Q: What does ML-r2SCAN give for NaCsZrSe3 (Cmcm)?
A: The gap slope with pressure is -49 meV/GPa.

Q: What does ML-r2SCAN give for YAsSe (P2_13)?
A: The gap slope with pressure is -15 meV/GPa.

Q: What does ML-r2SCAN give for Y2ZrSe5 (Pnma)?
A: The gap slope with pressure is -19 meV/GPa.

Task: estimate the ML-r2SCAN result for Sr9Sn3B5H17 (Cmcm).
Answer: gap slope with pressure -39 meV/GPa